About these data: all values are estimated by a machine-learned model of the named method and are neither calculated nor measured. Some random noise has been added.

Method: ML-estimated r²SCAN; property: segregation energy (final minus initial energy as the dopant leaves the semiconductor interior for the best interface site); structure: substitutional C on the Si site at the junction of Hf<sub>2</sub>Cu and Si(001) (remark: an idealized interface); value: -0.6 eV.
ML-estimated r²SCAN predicts the best-site segregation energy (interface minus semiconductor interior) for substitutional B at the interface between Pt<sub>3</sub>In (relaxed from COD 9009698) and Si(110) (remark: an idealized interface) to be -0.5 eV.
ML-estimated HSE06 pair binding energy for neutral defects (positive if bound) for the complex formed by tungsten-site palladium and tungsten-site ruthenium in tungstenite (WS2) (P6_3/mmc, #194): 0.7 eV.
ML-estimated HSE06 puts the binding energy (positive if they attract) (between neutral defects) for C on As's site next to interstitial H in zinc-blende AlAs (F-43m) at 2.8 eV.
For the pairing energy for neutral pair from neutral constituents (positive if bound) of the (Fe_Ge + Ru_i) complex in zinc-blende Si0.5Ge0.5 (ordered alloy), ML-estimated HSE06 yields about 2.2 eV.
As for an overlayer of Mg(0001) on Ti<sub>2</sub>N(111) with H at a dose of 2.3e14 cm^-2 at the buried interface (remark: not checked against measurements), the work of separation (relaxed separated slabs minus the joined interface, per unit area, with the impurity on its preferred side) with ML-estimated r²SCAN comes out at 1.59 J m-2.
Turning to an extra Co atom between lattice sites added to a vacancy with two B on neighbouring lattice sites in diamond-cubic Ge (Fd-3m), the ML-estimated HSE06 attachment energy (one extra neutral interstitial joining a neutral cluster, positive if bound) amounts to 3.50 eV.
The ML-estimated r²SCAN dopant segregation energy for one Co atom in an interstitial position in the interfacial region of TiB/Si(110) (remark: an idealized interface) is about -2.5 eV.
For a system consisting of a complex of a single Cl adatom and a single Cl atom replacing Se at nearest-neighbour separation in 1L MoSe<sub>2</sub>, the ML-estimated HSE06 neutral-state binding energy is about 1.7 eV.
For an extra Pt atom between lattice sites at the junction of ZrGe and Si(111) (remark: an idealized interface), we find the ML-estimated r²SCAN interfacial segregation energy (energy at the preferred interface site, taking the semiconductor interior as zero) to be -2.09 eV.
Going by ML-estimated r2SCAN+rVV10, the work of separation after relaxation for AgMg(110)/IrO<sub>2</sub>(100) with S at an areal density of 8.3 nm^-2 between film and substrate (remark: this method has passed no lab check, and failed one on pairs that react) should be 1.9 J m-2.
With exchange and correlation described by ML-estimated HSE06, the binding energy (positive if they attract) (between neutral defects) for a Ge atom occupying a Zn lattice site next to a F atom occupying a Se lattice site in zinc blende SeZn (#216) is 1.9 eV.
